{"formula": "Hf46Ga19S35 glass", "xc": "ML-DFT-r2SCAN", "remark": "a learned potential made the glass", "dielectric constant κ (static)": 18.2}
{"formula": "Si0.66Nb0.26B0.08O0.918N0.782 glass", "xc": "ML-DFT-r2SCAN", "remark": "a learned potential made the glass", "dielectric constant κ (static)": 9.6}